Surrogate-model predictions

[ML-predicted r²SCAN+rVV10] orthorhombic Cu2SnTe3(010)/tetragonal Ca2ZnN2(001) stack (remark: this method failed a lab check: work of separation): work of separation = 0.62 J/m²